Machine-learning estimates, not calculations

[ML-estimated HSE] diamond-cubic Si in Fd-3m, cubic, Vac(Si)-mediated W(Si) diffusion, 2- charge state: migration barrier = 2.08 eV
[ML-HSE] SiC in P63mc, N migration by the interstitial mechanism, 4H, charge +1: migration barrier = 2.57 eV
[surrogate HSE] monoclinic HfO2 in P21/c, monoclinic, F(i)-Re(Hf): binding energy (positive if they attract) (Fermi level at the conduction band's bottom) = -0.3 eV
[ML-estimated HSE] beta-Ga2O3 in C2/m, As on O's site next to S on O's site: binding energy (positive if they attract) (As_O(0) + S_O(0) → As_O–S_O(0)) = 0.39 eV
[surrogate HSE] α-Al2O3 in R-3c, Hf on Al's site next to P on O's site: binding energy (positive if they attract) (between neutral defects) = 4.06 eV
[surrogate HSE] monoclinic ZrO2, O(i)-Na(Zr): binding energy (positive if they attract) (Na_Zr(-1) + O_i(+2) → Na_Zr–O_i(+1)) = 1.73 eV
[ML-estimated HSE] tetragonal SnO in P4/nmm, tetragonal, interstitial chromium diffusion, 1+ charge state: migration barrier = 0.63 eV
[ML-estimated HSE] c-In2O3, F(i)-Cl(O): binding energy (positive if they attract) (Cl_O(+1) + F_i(-1) → Cl_O–F_i(0)) = 0.69 eV
[ML-predicted HSE] ordered Hf0.5Zr0.5O2 in Pc, monoclinic, Be(i)-W(Hf), an ordered alloy (remark: shallow levels aren't counted): transition level above valence band (-2/-4) = 5.1 eV
[ML-estimated r²SCAN] ZrN in Fm-3m, As migration by the vacancy mechanism, rock-salt, on N's site, paired with a vacancy of N: migration barrier = 3.88 eV
[ML-estimated HSE] zinc blende GaAs, Cr(i)-Ga(As): binding energy (positive if they attract) (between neutral defects) = 2.06 eV
[surrogate HSE] 2H-WSe2 in P63/mmc, hexagonal, Sn(W)-As(W): binding energy (positive if they attract) (As_W(-1) + Sn_W(-2) → As_W–Sn_W(-3)) = -0.75 eV
[ML-r²SCAN] zinc blende GaP in F-43m, cubic, interstitial sodium diffusion, 1+ charge state: migration barrier = 1.02 eV
[ML-estimated r²SCAN] anatase TiO2 in I41/amd, tetragonal, interstitial chromium diffusion, 2+ charge state: migration barrier = 1.02 eV
[ML-predicted HSE] wurtzite AlN, Zn(Al)-Si(N) (remark: shallow levels aren't counted): transition level above valence band (+4/+3) = 0.91 eV
[ML-estimated HSE] alpha-GaN, Vac(Ga)-Ag(Ga) (remark: shallow levels aren't counted): transition level above valence band (-1/-2) = 2.06 eV
[estimated HSE] rhombohedral AlLaO3 in R-3c, rhombohedral, Si(Al)-Li(La): binding energy (positive if they attract) (Fermi level at mid-gap) = 0.4 eV
[ML-estimated HSE] BN in F-43m, cubic, Y(B)-C(B) (remark: shallow levels aren't counted): transition level above valence band (+1/-1) = 4.81 eV
[ML-predicted HSE] β-Si3N4, Nb(Si)-Mg(Si) (remark: shallow levels aren't counted): transition level above valence band (0/-1) = 0.84 eV
[surrogate HSE] ZnTe in F-43m, Nb migration by the vacancy mechanism, zinc-blende, on Zn's site, paired with a vacancy of Zn, charge +1: migration barrier = 1.65 eV
[ML-HSE] A-type La2O3, P(O)-Ga(O): binding energy (positive if they attract) (Ga_O(0) + P_O(-1) → Ga_O–P_O(-1)) = 1.29 eV
[ML-HSE] cubic Y2O3, H(i)-Ni(Y): binding energy (positive if they attract) (Ni_Y(+1) + H_i(+1) → Ni_Y–H_i(+2)) = 0.27 eV